compound  space group  method  nc(589 nm)
C14H10N2OS  Pc  ML-r2SCAN shifted to the HSE06 gap  1.97
Cr2Si3Sn6O15  P-1  ML-r2SCAN shifted to the HSE06 gap  2.26